Surrogate-model predictions for real and hypothetical materials (not simulated directly):

According to ML-r²SCAN, triclinic TiB₁₂C₂(11̄0) surface (P1̄) has an E − E_VBM of occupied surface states of 0.486 eV.
At the ML-r²SCAN level, trigonal Ge₃HfO₈(202̄1) surface (P3₂21) shows an E − E_VBM of occupied surface states of 1.43 eV.
At the ML-r²SCAN level, rhombohedral CsTlO₂(101̄4) surface (R3̄m) shows an E − E_VBM of occupied surface states of 0.155 eV.
At the ML-r²SCAN level, the (110) surface of CaGaAlO4 (Imma) shows an E − E_VBM of occupied surface states of 0.250 eV.
According to ML-r2SCAN+rVV10, monoclinic C₈H₁₀I₂MnN₄O₂(110) surface (C2/c) has an E − E_VBM of occupied surface states of 0.270 eV.
At the ML-r²SCAN level, triclinic SrCd₂Ge₃O₉(010) surface (P1̄) shows an E − E_VBM of occupied surface states of 0.321 eV.
At the ML-r2SCAN+rVV10 level, the (10-11) surface of K4CdI6 (R-3c) shows an E − E_VBM of occupied surface states of 0.292 eV.
At the ML-r²SCAN level, trigonal BAsO₄(101̄0) surface (P3₁21) shows an E − E_VBM of occupied surface states of 1.59 eV.
According to ML-r2SCAN+rVV10, triclinic C₂₁H₁₃CdNS₄(011̄) surface (P1̄) has an E − E_VBM of occupied surface states of 0.220 eV.
According to ML-r2SCAN+U, monoclinic Mn₂V₂O₇(111̄) surface (C2/m) has an E − E_VBM of occupied surface states of 0.210 eV.
At the ML-r2SCAN+rVV10 level, the (201) surface of K2MoS4 (Pnma) shows an E − E_VBM of occupied surface states of 0.218 eV.
According to ML-r²SCAN, orthorhombic Se₃LiSi₄(101) surface (Pnma) has an E − E_VBM of occupied surface states of 0.257 eV.
According to ML-r2SCAN+rVV10, the (110) surface of Rb2RuH5 (Pnma) has an E − E_VBM of occupied surface states of 0.226 eV.
At the ML-r²SCAN level, orthorhombic SrMnOS(100) surface (Cmc2₁) shows an E − E_VBM of occupied surface states of 0.322 eV.
According to ML-r2SCAN+rVV10, tetragonal Tl₂GeO(101) surface (I4̄2d) has an E − E_VBM of occupied surface states of 0.143 eV.
According to ML-r²SCAN, the (10-10) surface of CsB3O6(TeO3)2 (P63) has an E − E_VBM of occupied surface states of 0.79 eV.
At the ML-r²SCAN level, orthorhombic K₂BaF₄(010) surface (Pnma) shows an E − E_VBM of occupied surface states of 0.332 eV.
At the ML-r²SCAN level, tetragonal CaHfTi₂GeO₉(100) surface (I4₁/a) shows an E − E_VBM of occupied surface states of 0.471 eV.
At the ML-r²SCAN level, the (11-2) surface of CaH2P2O7 (C2/c) shows an E − E_VBM of occupied surface states of 0.441 eV.
At the ML-r²SCAN level, the (010) surface of Si2RhF8 (C2/m) shows an E − E_VBM of occupied surface states of 0.311 eV.
At the ML-r2SCAN+rVV10 level, the (100) surface of CdSiAs2 (Pna21) shows an E − E_VBM of occupied surface states of 0.179 eV.
At the ML-r2SCAN+rVV10 level, monoclinic Ba₉La₂S₁₂(133̄) surface (C2/m) shows an E − E_VBM of occupied surface states of 0.251 eV.
According to ML-r²SCAN, tetragonal V₂O₅(100) surface (P4₁2₁2) has an E − E_VBM of occupied surface states of 0.310 eV.
At the ML-r2SCAN+rVV10 level, triclinic P₂₂H₂₄CuTa₄O₄(111) surface (P1̄) shows an E − E_VBM of occupied surface states of 0.124 eV.
At the ML-r2SCAN+rVV10 level, orthorhombic Ba₅Se₄Te(010) surface (Immm) shows an E − E_VBM of occupied surface states of 0.227 eV.
According to ML-r2SCAN+U, triclinic In₂Al₃O₈(010) surface (P1̄) has an E − E_VBM of occupied surface states of 0.262 eV.
According to ML-r²SCAN, hexagonal GaP(101̄0) surface (P6₃mc) has an E − E_VBM of occupied surface states of 0.294 eV.
At the ML-r²SCAN level, tetragonal AgBiMg₂F₈(112) surface (I422) shows an E − E_VBM of occupied surface states of 0.256 eV.
At the ML-r²SCAN level, trigonal Rb₂BaMg(PO₄)₂(213̄1) surface (P3̄) shows an E − E_VBM of occupied surface states of 0.425 eV.
According to ML-r²SCAN, tetragonal BaSO₄(101) surface (I4₁/amd) has an E − E_VBM of occupied surface states of 0.231 eV.
At the ML-r²SCAN level, rhombohedral LiNbF₆(011̄2) surface (R3̄) shows an E − E_VBM of occupied surface states of 0.219 eV.
At the ML-r²SCAN level, the (101) surface of ZrOSe (P4/nmm) shows an E − E_VBM of occupied surface states of 0.181 eV.